OK so GeSb2Hg has an ML-estimated coefficient of thermal conductivity of 2.28 W/(m K).
Hi all, just a reminder that the ML-estimated elastic modulus of InMo5B2 is 210 GPa.
The accepted ML-estimated elastic constant C33 of Ti3Si0.9Ge0.1C2 is 340 GPa.
Right, the ML-estimated low-frequency dielectric constant of AlBr2 is 5.6.